# Properties predicted by machine learning for materials that may not exist

* I4/mmm ZrH2(112) on Fm-3m SnTe(100): ML-r2SCAN+rVV10 (remark: this method failed a lab check) W_sep 1.32 J m-2
* R-3 MgPSe3(0001) on I4/mmm Bi2O2Se(101): ML-r2SCAN+rVV10 (remark: this method failed a lab check) W_sep 0.26 J m-2
* I41md TaAs(101) on Fm-3m Mg2Ge(111): ML-r2SCAN+rVV10 (remark: this method failed a lab check) W_sep 1.40 J m-2
* film of niobium diboride (101̄1) on SrTa₄O₁₁(101̄2): ML-r2SCAN+rVV10 (remark: this method failed a lab check) W_sep 1.32 J m-2
* film of Na₄OI₂(001) on hexagonal cadmium sulfide (101̄0): ML-r2SCAN+rVV10 (remark: this method failed a lab check) W_sep 0.31 J m-2
* film of potassium oxide (111) on tin dioxide (100): ML-r2SCAN+rVV10 (remark: this method failed a lab check) W_sep 0.65 J m-2
* film of lanthanum niobate (221̄) on Co₂MnSn(111): ML-r2SCAN+rVV10 (remark: this method failed a lab check) W_sep 1.97 J m-2
* Cmcm NiB(010) on Fdd2 Ba3P4(110): ML-r2SCAN+rVV10 (remark: this method failed a lab check) W_sep 1.28 J m-2
* film of TiTc(111) on ruthenium dioxide (100): ML-r2SCAN+rVV10 (remark: this method failed a lab check) W_sep 5.01 J m-2
* film of PtIn₂(110) on ErMg(110), fit 3: ML-r2SCAN+rVV10 (remark: this method failed a lab check) W_sep 2.55 J m-2
* film of trigonal lanthanum oxide (0001) on gallium antimonide (100), fit 4: ML-r2SCAN+rVV10 (remark: this method failed a lab check) W_sep 0.77 J m-2
* R-3m RbDyO2(10-14) on R-3m RbLaO2(10-11), fit 2: ML-r2SCAN+rVV10 (remark: this method failed a lab check) W_sep 0.65 J m-2
* film of KLaTe₂(011̄2) on zinc diarsenide (100): ML-r2SCAN+rVV10 (remark: this method failed a lab check) W_sep 0.44 J m-2
* film of molybdenum phosphide (101̄1) on VTc(110): ML-r2SCAN+rVV10 (remark: this method failed a lab check) W_sep 4.83 J m-2
* film of YGe(001) on TiTcP(100) (F4̄3m): ML-r2SCAN+rVV10 (remark: this method failed a lab check) W_sep 2.35 J m-2
* film of tin(100) on dicalcium silicide (001): ML-r2SCAN+rVV10 (remark: this method failed a lab check) W_sep 1.34 J m-2
* Im-3m Fe(100) on I4/mmm Y2BiO2(001): ML-r2SCAN+rVV10 (remark: this method failed a lab check) W_sep 2.38 J m-2
* film of palladium diarsenide (100) on niobium arsenide (001): ML-r2SCAN+rVV10 (remark: this method failed a lab check) W_sep 3.35 J m-2
* film of iridium oxide (100) on lithium bromide (100): ML-r2SCAN+rVV10 (remark: this method failed a lab check) W_sep 1.07 J m-2
* film of magnesium antimonide (0001) on Sr₂GeSe₄(010): ML-r2SCAN+rVV10 (remark: this method failed a lab check) W_sep 0.80 J m-2
* film of indium(101) on magnesium germanium nitride (010): ML-r2SCAN+rVV10 (remark: this method failed a lab check) W_sep 1.22 J m-2
* P63/mmc Zr2InN(0001) on P63/mmc Ru(0001): ML-r2SCAN+rVV10 (remark: this method failed a lab check) W_sep 5.36 J m-2
* P4/nmm LiOH(001) on P21/m TiS3(001): ML-r2SCAN+rVV10 (remark: this method failed a lab check) W_sep 0.21 J m-2
* film of platinum(100) on lanthanum oxyfluoride (100), fit 2: ML-r2SCAN+rVV10 (remark: this method failed a lab check) W_sep 1.27 J m-2
* film of trinickel diselenide (101̄1) on silica(101) (P4₁2₁2): ML-r2SCAN+rVV10 (remark: this method failed a lab check) W_sep 1.25 J m-2
* I4/mcm CuAl2(110) on Fm-3m BaO(100): ML-r2SCAN+rVV10 (remark: this method failed a lab check) W_sep 1.29 J m-2
* P21/m MoTe2(001) on Pnma CaSnO3(100), fit 2: ML-r2SCAN+rVV10 (remark: this method failed a lab check) W_sep 0.36 J m-2
* R-3m RbTmS2(0001) on I4/mmm SnF4(001): ML-r2SCAN+rVV10 (remark: this method failed a lab check) W_sep 0.59 J m-2
* film of selenium(101̄0) on silver indium selenide (110): ML-r2SCAN+rVV10 (remark: this method failed a lab check) W_sep 0.26 J m-2
* Fm-3m Cu(111) on P-4m2 InGaAs2(100) [zincblende (110)]: ML-r2SCAN+rVV10 (remark: this method failed a lab check) W_sep 1.67 J m-2
* film of cesium dichloroiodide (011̄2) on zinc-blende calcium telluride (110): ML-r2SCAN+rVV10 (remark: this method failed a lab check) W_sep 0.42 J m-2
* film of indium phosphide (110) on cobalt aluminate (100): ML-r2SCAN+rVV10 (remark: this method failed a lab check) W_sep 1.63 J m-2